Estimates from a network trained on simulations for known or invented materials (not calculations).

When In0.875Ga0.125As0.625P0.375/MgS0.3125Se0.6875 on GaAs(110) is calculated with ML-HSE06+SOC (remark: this method failed a lab check), the VBO (In0.875Ga0.125As0.625P0.375 relative to MgS0.3125Se0.6875) is 2.00 eV.

We ran ML-r2SCAN+rVV10 on the copper hafnium telluride Cu4HfTe4 [P-43m, #215] and found that its incompressibility is 59 GPa.

When TiAl(101) on Al-ended Ti2AlC(0001) (211 MAX structure) is calculated with ML-r2SCAN+rVV10 (remark: this method failed a lab check), the work of separation is 3.04 J m⁻².

When a neutral Sc-site vacancy (V_Sc) in Sc5AsTe5 [C2/m, #12] (Sc-rich) is calculated with ML-DFT-r2SCAN, the E_f is 1.90 eV.

We ran ML-r2SCAN+U on the strontium manganese fluoride SrMn2F6 [C2/m, #12] (at 300 K) and found that its κ_lat without phonon-isotope scattering is 2.17 W/m-K.

We ran ML-r2SCAN with HSE06's shift on amorphous Si78Sr15Al7 oxynitride with 72% N (remark: a learned potential made the glass; this method failed a lab check) and found that its predicted Tauc gap is 4.63 eV.

When the junction between In0.75Al0.25P and Hg0.3125Zn0.6875S grown on InP(001) is calculated with ML-HSE06+SOC (remark: this method failed a lab check), the VBO (In0.75Al0.25P relative to Hg0.3125Zn0.6875S) is 0.29 eV.

We ran ML-r2SCAN+rVV10 on CaMo2O5(SeO3)2 [P-1, #2] and found that its effective mass of a hole (m*h) is 3.4 m_0.

We ran ML-DFT-r2SCAN on the (11-1) surface of LiCoPO4 [C2/c] and found that its surface energy is 0.81 J m⁻².

When amorphous Sb21Ge16Si12Se51 is calculated with an ML model of a learned potential, the density (d) is 4.42 g cm⁻³.

We ran ML-DFT-r2SCAN on MnSi2B12 [Pnma] and found that its average linear thermal expansion coefficient at 300 K is 4.2 10⁻⁶/K.

When Ba2YCu6RuO10 [R-3m, #166] is calculated with ML-DFT-r2SCAN, the E_form is -1.59 eV atom⁻¹.